Estimated by a model fitted to DFT

Calculations on a Li_B-Sc_B pair in BN (boron nitride) [F4̄3m, cubic] with surrogate hybrid DFT (HSE06) yield a binding energy (positive if they attract) (Li_B(-2) + Sc_B(0) → Li_B–Sc_B(-2)) of 0.05 eV.
Calculations on a Na_Si-Sb_C pair in 4H-silicon carbide with estimated hybrid DFT (HSE06) yield a binding energy (positive if they attract) (Na_Si(+1) + Sb_C(+2) → Na_Si–Sb_C(+3)) of 2.07 eV.
With ML-estimated hybrid DFT (HSE06), we obtain for a Zr_Si-Mnᵢ pair in beta-silicon nitride a binding energy (positive if they attract) (between neutral defects) of 0.7 eV.
Calculations on a vacancy of Al next to interstitial K in θ-Al2O3 [C2/m] with surrogate hybrid DFT (HSE06) yield a binding energy (positive if they attract) (Fermi level at mid-gap) of 3.21 eV.
With ML-estimated hybrid DFT (HSE06), we obtain for a C_O-Li_Hf pair in ferroelectric orthorhombic hafnium oxide (remark: shallow levels aren't counted) a transition level above valence band (+3/+1) of 2.77 eV.
Calculations on an Al_C-Feᵢ pair in C (carbon) [Fd3̄m, cubic] with ML-hybrid DFT (HSE06) (remark: shallow levels aren't counted) yield a transition level above valence band (0/-1) of 4.7 eV.
With ML-hybrid DFT (HSE06), we obtain for a K_Sn-Mo_Sn pair in romarchite (tin monoxide) a binding energy (positive if they attract) (K_Sn(-1) + Mo_Sn(+2) → K_Sn–Mo_Sn(+1)) of 0.53 eV.
With estimated hybrid DFT (HSE06), we obtain for a S_P-Oᵢ pair in InP (indium phosphide) a binding energy (positive if they attract) (S_P(+1) + O_i(0) → S_P–O_i(+1)) of 0.14 eV.
With surrogate DFT (r2SCAN), we obtain for vacancy-assisted diffusion of substitutional strontium on zinc sites in ZnSe (zinc selenide) (2- charge state) a migration barrier of 1.78 eV.
With estimated hybrid DFT (HSE06), we obtain for a V_N-Liᵢ pair in GaN (gallium nitride) (remark: shallow levels aren't counted) a transition level above valence band (+2/+1) of 2.38 eV.
With ML-hybrid DFT (HSE06), we obtain for a Ba_Ga-Zn_O pair in InGaZnO₄ (IGZO) [P2/m, monoclinic] (alloy with ordered site occupancy) a binding energy (positive if they attract) (Ba_Ga(-1) + Zn_O(+4) → Ba_Ga–Zn_O(+3)) of 3.09 eV.
With ML-hybrid DFT (HSE06), we obtain for a Sn_Si-V_O pair in α-quartz silica [P3₂21, trigonal] a binding energy (positive if they attract) (Sn_Si(-1) + v_O(-1) → Sn_Si–v_O(-2)) of 2.14 eV.
With ML-estimated hybrid DFT (HSE06), we obtain for an Al_Si-I_O pair in HfSiO₄ (hafnium silicate) [I4₁/amd, tetragonal] a binding energy (positive if they attract) (between neutral defects) of 6.3 eV.
With ML-hybrid DFT (HSE06), we obtain for a Ba_Sn-V_Sn pair in rutile tin dioxide (remark: shallow levels aren't counted) a transition level above valence band (-1/-2) of 1.8 eV.
With ML-estimated hybrid DFT (HSE06), we obtain for a Ge_Ga-Sc_Ga pair in beta-gallium oxide [C2/m, monoclinic] a binding energy (positive if they attract) (between neutral defects) of 0.04 eV.
Calculations on a Beᵢ-Siᵢ pair in Si (silicon) with surrogate hybrid DFT (HSE06) (remark: shallow levels aren't counted) yield a transition level above valence band (+2/+1) of 0.36 eV.
Calculations on Y on Al's site next to interstitial Be in wurtzite AlN [P63mc] with ML-estimated hybrid DFT (HSE06) yield a binding energy (positive if they attract) (between neutral defects) of 0.46 eV.
With ML-predicted hybrid DFT (HSE06), we obtain for a Ca_Cd-Feᵢ pair in CdTe (cadmium telluride) (remark: shallow levels aren't counted) a transition level above valence band (+1/0) of 1 eV.
Calculations on a V_O-Coᵢ pair in alpha-quartz germanium dioxide with ML-predicted hybrid DFT (HSE06) (remark: shallow levels aren't counted) yield a transition level above valence band (+2/+1) of 2.52 eV.
With ML-estimated DFT (r2SCAN), we obtain for As migration by the vacancy mechanism in MgO [Fm-3m] (rock-salt, on O's site, paired with a vacancy of O, charge +3) a migration barrier of 2.58 eV.
Calculations on a Fe_Zn-N_O pair in ZnO (zinc oxide) with ML-estimated hybrid DFT (HSE06) yield a binding energy (positive if they attract) (Fe_Zn(+1) + N_O(0) → Fe_Zn–N_O(+1)) of 0.8 eV.
Calculations on an Ag_Ca-Crᵢ pair in fluorite calcium fluoride with surrogate hybrid DFT (HSE06) (remark: shallow levels aren't counted) yield a transition level below conduction band (+3/+2) of 8.54 eV.
With ML-hybrid DFT (HSE06), we obtain for K on W's site next to interstitial Fe in 2H-WS2 [P63/mmc] (remark: shallow levels aren't counted) a transition level below conduction band (-1/-2) of 0.01 eV.
Calculations on a Na_Zr-Y_Zr pair in HfZrO₄ (HZO) [Pc, monoclinic] (alloy with ordered site occupancy) with ML-predicted hybrid DFT (HSE06) (remark: shallow levels aren't counted) yield a transition level above valence band (-1/-2) of 1.26 eV.